Estimates for ideal, clean interfaces

compound, method, remark, result
tetragonal Na4OI2(001) deposited on orthorhombic RuSb2(110), ML-predicted r²SCAN+rVV10, -, ideal work of separation (W_sep) 0.2 J m⁻²
Pnma YAlO3(100) on P-6m2 InSe(0001), ML-predicted r²SCAN+rVV10, -, ideal work of separation (W_sep) 0.3 J m⁻²
hexagonal K3Sb(10-10) deposited on cubic PbS(110), ML-predicted r²SCAN+rVV10, -, ideal work of separation (W_sep) 0.6 J m⁻²
cubic V(110) deposited on orthorhombic Cu3Al(001), ML-predicted r²SCAN+rVV10, -, ideal work of separation (W_sep) 3.8 J m⁻²
cubic Fe(110) deposited on tetragonal Ba3SiO5(001), ML-predicted r²SCAN+rVV10, this method failed a lab check: work of separation, ideal work of separation (W_sep) 1.3 J m⁻²
monoclinic MoO2(010) deposited on orthorhombic MgTi2O5(001), ML-predicted r²SCAN+rVV10, this method failed a lab check: work of separation, ideal work of separation (W_sep) 0.9 J m⁻²
orthorhombic Co2Si(100) deposited on hexagonal Pt2Ge(10-10), ML-predicted r²SCAN+rVV10, -, ideal work of separation (W_sep) 4.3 J m⁻²
Ca(001)/PbO(001), ML-predicted r²SCAN+rVV10, this method failed a lab check: a work of adhesion's change between two substrates, separation work 0.5 J m⁻²
cubic V3Sb(110) deposited on tetragonal NbP(001), ML-predicted r²SCAN+rVV10, -, ideal work of separation (W_sep) 5 J m⁻²
hexagonal Mo2GaC(10-10) deposited on cubic ZnS(110), ML-predicted r²SCAN+rVV10, this method failed a lab check: work of separation, ideal work of separation (W_sep) 0.7 J m⁻²
cubic Ni3Si(100) deposited on cubic NaH(100), ML-predicted r²SCAN+rVV10, this method failed a lab check: work of separation, ideal work of separation (W_sep) 1.5 J m⁻²
cubic SmRh(110) deposited on cubic Al(110), ML-predicted r²SCAN+rVV10, -, ideal work of separation (W_sep) 2.9 J m⁻²